the InAlSb (In content 25%)/InGaAs (In content 81.25%) heterojunction on a (110) GaSb substrate was studied in ML-HSE06 + spin-orbit coupling (remark: this method failed a lab check), where its electron barrier from In$_{0.25}$Al$_{0.75}$Sb into In$_{0.8125}$Ga$_{0.1875}$As equals -1.38 eV.
Within ML-HSE06 + spin-orbit coupling, Si0.96875Ge0.03125/Si0.75Ge0.25 on Si(001) (remark: this method failed a lab check) is found to have an electron barrier from Si$_{0.96875}$Ge$_{0.03125}$ into Si$_{0.75}$Ge$_{0.25}$ of 0.07 eV.
the In$_{0.25}$Al$_{0.1875}$Ga$_{0.5625}$P/Hg$_{0.25}$Mg$_{0.75}$S$_{0.3125}$Se$_{0.6875}$ heterojunction on a (001) GaAs substrate was studied in ML-HSE06 + spin-orbit coupling (remark: this method failed a lab check), where its electron barrier from In$_{0.25}$Al$_{0.1875}$Ga$_{0.5625}$P into Hg$_{0.25}$Mg$_{0.75}$S$_{0.3125}$Se$_{0.6875}$ equals -0.52 eV.
the In$_{0.75}$Al$_{0.1875}$Ga$_{0.0625}$As$_{0.9375}$Sb$_{0.0625}$/InP heterojunction on a (001) GaAs substrate was studied in ML-HSE06 + spin-orbit coupling (remark: this method failed a lab check), where its electron barrier from In$_{0.75}$Al$_{0.1875}$Ga$_{0.0625}$As$_{0.9375}$Sb$_{0.0625}$ into InP equals 0.19 eV.